Estimated by a model fitted to DFT

ML-estimated r2SCAN+rVV10 predicts that Sn(100) on LiCl(110) (rock salt structure) (remark: this method failed a lab check: a work of adhesion's change between two substrates) has an interface separation energy of 0.3 J/m^2. ML-estimated r2SCAN+rVV10 gives orthorhombic KNbO₃(010) on top of cubic ZnCr₂O₄(100) a work of separation per unit area of 1.67 J/m^2.